Estimates, from a fitted model

# ML-estimated refractive index
Li6Zn2C4SO16 | 1.59
Be2Dy2SiO7 | 1.83
SmH2IO2 | 1.99
C2/m Na2.7Li0.3Mn2SbO6 | 1.86
Mn3La2(TiO4)3 | 2.30
Al3ZnGaGeP6 | 2.96
Si3Sb4 | 4.23
FBr | 1.87
S0.03Se0.97O2 | 1.96
KNiBr3 (potassium nickel bromide) | 1.85
MgTa2Mo2SO15 | 1.89
Ag6S2ClO8F | 1.82
ZrSeO5 | 1.77
Na5TiInSi2O10 | 1.69
Cs2Mn3S3O13 | 1.60
ClMnO2Bi | 2.18
Tl2CuSi2H12O14 | 1.70
CsAl(SeO4)2 | 1.62
Zn0.97Mg0.014Fe0.01Ca0.0058Ba0.0002CO3 | 1.79
Al0.04Ga1.96O3 (aluminum gallium oxide) (C2/m, no. 12) | 1.92
Ca3ZnTa2O9 | 2.03